Properties predicted by machine learning for real and hypothetical materials.

Sr$_{2}$OSe (I4/m, #87) by ML-r2SCAN and r2SCAN+rVV10 → refractive index 2.05
Ba$_{2}$GeTe$_{4}$ (P1, #1) by ML-r2SCAN and r2SCAN+rVV10 → refractive index 2.77
Rb$_{2}$Pb$_{2}$Se$_{2}$O$_{11}$ (P4$_{2}$/mnm, #136) by ML-r2SCANh, of the electrons alone, at long wavelengths → refractive index 1.94
SrCa2Cd3C6O18 (R-3) by ML-r2SCANh, of the electrons alone, at long wavelengths → refractive index 1.67
ScGeBiAs4Se7 (P-1) by ML-r2SCAN and r2SCAN+rVV10 → refractive index 3.55
CuIn$_{2}$(P$_{2}$O$_{7}$)$_{2}$ (P2$_{1}$/c, #14) by ML-HSE06 hybrid DFT → refractive index 1.647
Bi$_{3}$Ga$_{5}$S$_{12}$ (C2/m, #12) by ML-r2SCAN meta-GGA → refractive index 2.83
MgAgBr$_{6}$ (P$\bar{1}$, #2) by ML-HSE06 hybrid DFT → refractive index 2.38
Rb$_{11}$LiMn$_{4}$O$_{16}$ (Fddd, #70) by ML-HSE06 hybrid DFT → refractive index 1.69
Y$_{2}$W$_{4}$O$_{15}$ (P2$_{1}$/c, #14) by ML-r2SCAN and HSE06 → refractive index 1.75
MnZnP$_{7}$ (P1, #1) by ML-r2SCAN, of the electrons alone, at long wavelengths → refractive index 4.19
Na$_{2}$NiHfO$_{4}$ (C2/c, #15) by ML-r2SCAN+U, of the electrons alone, at long wavelengths → refractive index 1.91